ML estimates for possibly hypothetical materials:

When Cu(111) on ZrC(001) (rock salt structure) is calculated with ML-r2SCAN+rVV10 (remark: this method failed a lab check), the interfacial work of separation is 2.46 J/m^2.